Surrogate-model predictions for materials that may not exist:

Calculations on CeWO$_4$Br (Pc) (temperature: 300 K) with ML-r2SCAN+U yield a median speed (heat carriers) of 2.05 km/s.
Calculations on MnPaP$_2$N$_6$ (C2/c) (temperature: 300 K) with ML-r2SCAN+rVV10 yield a median speed (heat carriers) of 3.36 km/s.
Calculations on CaZrGeS5 (P-1) (at 300 K) with ML-DFT-r2SCAN yield a median speed (heat carriers) of 2.22 km/s.
Calculations on Cr4Mn2O9 (P-3c1) (at 300 K) with ML-r2SCAN+U yield a median speed (heat carriers) of 4.24 km/s.
Calculations on AuNdO3 (P1) (at 300 K) with ML-r2SCAN+U yield a median speed (heat carriers) of 2.36 km/s.
With ML-DFT-r2SCAN, we obtain for Mn$_3$Si$_2$O$_9$ (Cm) (temperature: 300 K) a median speed (heat carriers) of 3.60 km/s.
With ML-r2SCAN+rVV10, we obtain for GaTi$_2$VO$_8$ (Pmma) (temperature: 300 K) a median speed (heat carriers) of 3.81 km/s.
With ML-DFT-r2SCAN, we obtain for AuAl$_3$O$_6$ (P-1) (temperature: 300 K) a median speed (heat carriers) of 3.83 km/s.